Estimates from a network trained on simulations for known or invented materials (not calculations)

Mg6HgZnO8 (P4/mmm) (at 300 K) was studied in ML-r²SCAN, where its lattice heat diffusivity equals 1.9 mm²/s.